Rough figures, taken from calculations and perturbed at random

approximate HSE06 predicts that a complex of strontium at a hafnium site and tantalum at a hafnium site in HfO2 (Pca21) has a transition level for -1/-2 relative to the VBM of 5.29 eV.

approximate HSE06 predicts that a Si vacancy next to an extra, interstitial F atom in 4H-SiC (remark: v_Si–F_i can rearrange into a lower defect) has a 0/-1 thermodynamic level (from VBM) of 2.11 eV.